Estimated by a model fitted to DFT

crystal  functional  remark  work of separation [J/m²]
PtSi(100) deposited on Ca₃WO₆(001)  ML-estimated r²SCAN+rVV10  this method failed a lab check: work of separation  2.1
Pm-3m YPd3(110) on Pnma SrSnO3(001)  ML-estimated r²SCAN+rVV10  this method failed a lab check: work of separation  2.4
SrAs(10-10) deposited on CsBr(110)  ML-estimated r²SCAN+rVV10  -  0.5
CaAg(001) deposited on BaNbO₃(100)  ML-estimated r²SCAN+rVV10  -  1.6
Fm-3m HfN(100) on I4/mcm V5Si3(100)  ML-estimated r²SCAN+rVV10  -  5
BaTiF₆(11-20) deposited on Xe(111)  ML-estimated r²SCAN+rVV10  -  0.1
VNi₃(001) deposited on NbPd₃(001)  ML-estimated r²SCAN+rVV10  -  5.1
AlB₂(10-12) deposited on KBr(100)  ML-estimated r²SCAN+rVV10  this method failed a lab check: work of separation  0.4
YRh₂(100) deposited on SrHg(100)  ML-estimated r²SCAN+rVV10  -  2.3
ZrTe₃(001) deposited on LaGa₂(10-12)  ML-estimated r²SCAN+rVV10  -  1.3
Pd(111) on Sn-ended Ti2SnC(0001) (211 MAX structure)  ML-estimated r²SCAN+rVV10  this method has passed no lab check, and failed one on pairs that react  3.7
TiGe₂(111) deposited on WSi₂(110)  ML-estimated r²SCAN+rVV10  -  2.5
Pt₆Si₅(001) deposited on Ir₄Si₅(10-1)  ML-estimated r²SCAN+rVV10  -  3.1
Fm-3m Cu(110) on P6/mmm ScB2(10-11)  ML-estimated r²SCAN+rVV10  -  3.1
CuAu(110) deposited on MgCu₂(111)  ML-estimated r²SCAN+rVV10  -  2.9
V₆Si₅(011) deposited on Cu₃VS₄(110)  ML-estimated r²SCAN+rVV10  this method failed a lab check: work of separation  1.8
GdGaO₃(110) deposited on ZnPtF₆(01-12)  ML-estimated r²SCAN+rVV10  -  1.4
Pnma Ir2Si(100) on I41/a BaMoO4(112)  ML-estimated r²SCAN+rVV10  this method failed a lab check: work of separation  1.1
Y₂BiO₂(001) deposited on La₂Sn₂O₇(100)  ML-estimated r²SCAN+rVV10  this method failed a lab check: work of separation  3.2
WSi₂(110) deposited on ScPt₃(110)  ML-estimated r²SCAN+rVV10  -  4.7
TaRu(110) deposited on K₃OI(100)  ML-estimated r²SCAN+rVV10  this method failed a lab check: work of separation  2.1
Pm-3m RbAu(110) on Fm-3m Rb2O(111)  ML-estimated r²SCAN+rVV10  -  0.3
TaAs(103) deposited on Rh(111)  ML-estimated r²SCAN+rVV10  -  3.6
LuS(100) deposited on Ag(110)  ML-estimated r²SCAN+rVV10  -  1.4
Pm-3n V3Si(111) on Fm-3m NbN(100)  ML-estimated r²SCAN+rVV10  -  3.5
TbMg(111) deposited on Zr(0001)  ML-estimated r²SCAN+rVV10  -  2.4
Pnma IrSi(010) on I4/mmm MoSi2(101)  ML-estimated r²SCAN+rVV10  -  3.6
Pt(111) deposited on ZrH₂(112)  ML-estimated r²SCAN+rVV10  -  3.8
MnPd(110) deposited on NbSe₃(10-1)  ML-estimated r²SCAN+rVV10  -  1.3
Ta₅B₆(010) deposited on Pt₃Ge₂(100)  ML-estimated r²SCAN+rVV10  -  4.4
P4132 Nb3Al2C(110) on Fm-3m LaH2(110)  ML-estimated r²SCAN+rVV10  -  2
P6/mmm YCu5(10-10) on P42/mnm IrO2(110)  ML-estimated r²SCAN+rVV10  -  4.4